These calculated values have been blurred a little, so none is exact.

The approximate r2SCAN meta-GGA result for the relative energy of the most stable configuration found at 3.74 Å separation (q = +3, closest pair set to zero) of the (F<sub>N</sub>–Ge<sub>Ga</sub>) defect complex in wurtzite GaN (P6<sub>3</sub>mc) is about -0.77 eV.
The approximate r2SCAN+rVV10 number for the unrelaxed work of adhesion of 1L-SnO contacted by NiSi<sub>2</sub>(111) is 0.68 J m⁻².
In the case of a SnO/WSTe heterobilayer, the CBM of SnO relative to WSTe from approximate r2SCAN+rVV10 with HSE06 band edges is about 1.12 eV.
Using approximate r2SCAN meta-GGA, we find that the partitioning energy (bulk Ge minus bulk Si) for the Ge/Si(110) heterostructure with an interfacial Ge or Si atom replaced by Te (1.59×10¹⁴ cm⁻²) is -0.18 eV.
Our approximate r2SCAN+rVV10 with HSE06 band edges estimate of the VBM of La<sub>3</sub>TaO<sub>7</sub> relative to ZrCoBi for Cmcm La3TaO7(001) on F-43m ZrCoBi(110) is about -2.5 eV.
Evaluating the (2+/3+) defect level above the top of the valence band for N<sub>O</sub> in hafnium zirconium oxide HfZrO<sub>4</sub> (Pc, compositionally ordered alloy) with approximate PBE0 gives about 1.73 eV.
Within approximate r2SCAN meta-GGA, the change in band lineup (In<sub>0.5</sub>Ga<sub>0.5</sub>As minus InP) for the N-on-As or N-on-P substitutional defect at the interface of In<sub>0.5</sub>Ga<sub>0.5</sub>As on (001) InP (1.43×10¹⁴ cm⁻²) comes to about -0.04 eV.
The approximate r2SCAN meta-GGA prediction for the energy required to form a vacancy of V<sub>Nb</sub>-mediated Ta<sub>Nb</sub> diffusion in bcc Nb is about 2.7 eV.
Our approximate r2SCAN+rVV10 with HSE06 band edges estimate of the VBM of In<sub>2</sub>Se<sub>3</sub>-oct relative to GaGeTe for GaGeTe on In2Se3-oct (remark: unreliable, as it has next to no gap; this method failed a lab check: barrier for holes) is -0.77 eV.
When In diffusing interstitially in β-Ga<sub>2</sub>O<sub>3</sub> (triply positive) (remark: In r2SCAN a form with the displaced host atom further from the guest, or the host further rearranged, lies up to 0.2 eV below the lowest compact form) is treated with approximate r2SCAN meta-GGA, the upper limit on E<sub>mig</sub> for 3D diffusion is 1.6 eV.
If approximate HSE06 hybrid DFT is used for the Ge/Si(111) heterostructure with an interfacial Ge or Si atom replaced by Pb (1.95×10¹⁴ cm⁻²), the resulting impurity-induced band-offset change (Ge minus Si) is about -0.05 eV.
If you need the energy of segregation from the bulk for a substitutional phosphorus impurity at the amorphous-Ti<sub>0.50</sub>Si<sub>0.50</sub>-on-Si contact (sample 7, atomic plane 1, Si site 3, first shell of 4 Ti and 2 Si), approximate r2SCAN (Ansatz, on VASP's structure) gives -1.46 eV.
The predicted three-dimensional migration energy for Sb diffusing interstitially in diamond-cubic Si (singly positive) (remark: In r2SCAN a form with the displaced host atom further from the guest, or the host further rearranged, lies up to 0.3 eV below the lowest compact form), using approximate HSE06 hybrid DFT, is about 1.1 eV.
For reference, the approximate HSE06 hybrid DFT VBM of Ge relative to Si<sub>0.25</sub>Ge<sub>0.75</sub> for the interface of Ge on Si0.25Ge0.75(001) (remark: the alloy is an ordered stand-in) is about 0.2 eV.
Note that the approximate HSE06 hybrid DFT metastable (2-/1-) defect level below the bottom of the conduction band for Si on Al's site next to Zr on Al's site in α-Al2O3 (R-3c) is about 0.62 eV.
The approximate HSE06 hybrid DFT functional places the pair binding energy for neutral defects (energy cost of separating the pair) for the (Be<sub>Ga</sub>–Cu<sub>Ga</sub>) defect complex in zinc-blende AsGa (F-43m) at about -0.06 eV.
Result for As on Ga's site next to Si on Ga's site in zinc-blende GaAs (F-43m), approximate r2SCAN meta-GGA level, pair binding energy for (As<sub>Ga</sub>–Si<sub>Ga</sub>)<sup>2+</sup> from As<sub>Ga</sub><sup>1+</sup> + Si<sub>Ga</sub><sup>1+</sup> (energy cost of separating the pair): about -0.21 eV.
